These calculated values have been blurred a little, so none is exact

{"formula": "α-quartz silica", "case": "copper hopping between interstitial positions, singly positive", "xc": "approximate r²SCAN", "[0 0 1] migration barrier [eV]": 0.2}
{"formula": "cubic diamond (carbon)", "case": "Si_C-P_C", "xc": "approximate HSE06", "remark": "the host may rearrange around P_C–Si_C(-3)", "(-/3-) defect level above the top of the valence band [eV]": 4.74}
{"formula": "monoclinic hafnium oxide", "case": "V_O-In_Hf", "xc": "approximate HSE06", "E_bind (positive means attraction) for neutral defects [eV]": 4.5}
{"formula": "wurtzite aluminum nitride", "case": "hafnium hopping between interstitial positions, net charge +4", "xc": "approximate HSE06", "remark": "In r2SCAN a form with the displaced host atom further from the guest, or the host further rearranged, lies up to 0.6 eV below the lowest compact form", "E_m in the (0 0 1) plane [eV]": 2}
{"formula": "tungstenite (tungsten disulfide)", "sg": "#194", "case": "O_S-Cl_S", "xc": "approximate HSE06", "(+/0) defect level above the top of the valence band [eV]": 1.49}
{"formula": "zinc blende aluminum arsenide", "case": "migration of the Mg_Al–V_Al pair, net charge -4", "xc": "approximate r²SCAN", "remark": "The guest and the vacancy have formal charges of one sign, so they may repel, and be kept together only by the definition; In r2SCAN a form with the empty site further from the guest, or the host further rearranged, lies up to 0.3 eV below the lowest compact form; The r2SCAN search in 216 sites also met a path whose top is at only about 1.5 eV", "3D migration energy barrier E_m [eV]": 2.46}
{"formula": "tetragonal strontium titanate", "case": "arsenic hopping between interstitial positions, triply positive", "xc": "approximate HSE06", "remark": "At the highest saddle the closed shell isn't the lowest electronic state", "3D migration energy barrier E_m [eV]": 2.19}
{"formula": "disilicon dinitride oxide", "sg": "#36", "case": "V_Si-F_O", "xc": "approximate HSE06", "remark": "F_O–v_Si(-3) may not be converged; the host may rearrange around v_Si(-2); v_Si can rearrange into a lower defect", "E_bind (positive means attraction) for (F_O–V_Si)′′′ from F_O′ + V_Si′′ [eV]": 4.86}